Machine-learning estimates, not calculations

Crystal & Symmetry & System & Functional & Pair binding energy (energy released on pairing) for Zn_Si (q = 0) + H_i (q = +1) → (Zn_Si-H_i) (q = +1) [eV] \\
\hline
alpha-quartz silicon dioxide & P3221 & H_i-Zn_Si associate & surrogate HSE06 & 1.26 \\